Estimates for ideal, clean interfaces

According to surrogate r²SCAN+rVV10, P63/mmc NiSb(10-10) on F-43m BeSe(100) (remark: this method failed a lab check: work of separation) has a work of separation of 0.66 J m⁻². According to surrogate r²SCAN+rVV10, PtF4(100) [Fdd2] with a Bi2OS2(001) [P4/nmm] overlayer has a work of separation of 1.15 J m⁻². At the surrogate r²SCAN+rVV10 level, TlBr(110) [Pm-3m] with a La2O3(110) [Ia-3] overlayer shows a work of separation of 0.8 J m⁻². At the surrogate r²SCAN+rVV10 level, Cu(100) [Fm-3m] with a Sn(101) [I41/amd] overlayer shows a work of separation of 2.13 J m⁻². According to surrogate r²SCAN+rVV10, KPrTe2(0001) [R-3m] with a BeO(0001)A [P63mc] overlayer has a work of separation of 0.54 J m⁻². According to surrogate r²SCAN+rVV10, Fm-3m NaI(100) on P-3m1 MgCl2(0001) has a work of separation of 0.17 J m⁻². According to surrogate r²SCAN+rVV10, TlF3(010) [Pnma] with a FeAl3Si2(100) [Pbcn] overlayer (remark: this method failed a lab check: work of separation) has a work of separation of 4.39 J m⁻². According to surrogate r²SCAN+rVV10, ZrO2(100) [P42/nmc] with a LaN(100) [Fm-3m] overlayer has a work of separation of 1.15 J m⁻². According to surrogate r²SCAN+rVV10, Pm-3m Sc3InN(110) on P63/mmc Be(0001) has a work of separation of 2.09 J m⁻². At the surrogate r²SCAN+rVV10 level, Fm-3m Co2MnAl(110) on R-3m NaHF2(01-12) (remark: this method failed a lab check: work of separation) shows a work of separation of 0.49 J m⁻². According to surrogate r²SCAN+rVV10, ZrO2(111) [Fm-3m] with an Y2Si2O7(010) [C2/m] overlayer has a work of separation of 1.15 J m⁻². According to surrogate r²SCAN+rVV10, Sc2Se3(001) [Fddd] with a PtGe2(101) [Pnnm] overlayer (remark: this method failed a lab check: work of separation) has a work of separation of 0.87 J m⁻². According to surrogate r²SCAN+rVV10, CdZnTe2(100) [P-4m2] [zincblende (110)] with an AlSb(110) [F-43m] overlayer has a work of separation of 1.13 J m⁻². At the surrogate r²SCAN+rVV10 level, P4/nmm ThOTe(001) on P21/c Pb2O3(10-1) shows a work of separation of 0.33 J m⁻². At the surrogate r²SCAN+rVV10 level, Ga2O3(100) [C2/m] with a CuAu(001) [P4/mmm] overlayer (remark: this method failed a lab check: work of separation) shows a work of separation of 1.45 J m⁻². According to surrogate r²SCAN+rVV10, CdTe(110) [F-43m] with a LaRhO3(001) [Pnma] overlayer has a work of separation of 0.74 J m⁻². According to surrogate r²SCAN+rVV10, Im-3m Na(110) on R3m BaTiO3(11-20) (remark: this method failed a lab check: work of separation) has a work of separation of 0.99 J m⁻². At the surrogate r²SCAN+rVV10 level, Li3Sb(110) [Fm-3m] with a Bi2S3(100) [Pnma] overlayer shows a work of separation of 0.62 J m⁻². According to surrogate r²SCAN+rVV10, ZnO(11-20) [P63mc] with a NiAs(10-10) [P63/mmc] overlayer (remark: this method failed a lab check: work of separation) has a work of separation of 0.75 J m⁻². According to surrogate r²SCAN+rVV10, MgIn2S4(100) [Fd-3m] with a MgSe(100) [Fm-3m] overlayer has a work of separation of 0.4 J m⁻². At the surrogate r²SCAN+rVV10 level, MgAl2O4(110) [Fd-3m] with a Zr5Ge3(10-10) [P63/mcm] overlayer (remark: this method failed a lab check: work of separation) shows a work of separation of 2.53 J m⁻². At the surrogate r²SCAN+rVV10 level, SrS(100) [Fm-3m] with a CaHI(001) [P4/nmm] overlayer shows a work of separation of 0.24 J m⁻². According to surrogate r²SCAN+rVV10, Ag2BaGeS4(100) [I-42m] with a CaF2(111) [Fm-3m] overlayer has a work of separation of 0.46 J m⁻². According to surrogate r²SCAN+rVV10, Pm-3m VIr3(110) on Pm-3n V3Si(110) has a work of separation of 7.01 J m⁻². According to surrogate r²SCAN+rVV10, P4mm BaTiO3(110) on P63/mmc InGaO3(11-20) has a work of separation of 1.51 J m⁻². According to surrogate r²SCAN+rVV10, P213 PtAl(111) on Pnma Ca3SiO(110) (remark: this method failed a lab check: work of separation) has a work of separation of 2.29 J m⁻². According to surrogate r²SCAN+rVV10, Na(110) [Im-3m] with a ZrPtGe(001) [Pnma] overlayer has a work of separation of 1.54 J m⁻². According to surrogate r²SCAN+rVV10, PbS(110) [Fm-3m] with a GeO2(100) [P42/mnm] overlayer has a work of separation of 0.72 J m⁻². According to surrogate r²SCAN+rVV10, KF(100) [Fm-3m] with a Mo2GaC(0001) [P63/mmc] overlayer (remark: this method failed a lab check: work of separation) has a work of separation of 0.5 J m⁻². At the surrogate r²SCAN+rVV10 level, TaS2(0001) [P63/mmc] with a B13C2(01-12) [R-3m] overlayer shows a work of separation of 1.89 J m⁻². At the surrogate r²SCAN+rVV10 level, Fm-3m Ir(111) on P63/mmc Mg(10-11) shows a work of separation of 3.68 J m⁻². At the surrogate r²SCAN+rVV10 level, Cu2O(110) [Pn-3m] with a SrCO3(001) [Pnma] overlayer shows a work of separation of 1.25 J m⁻².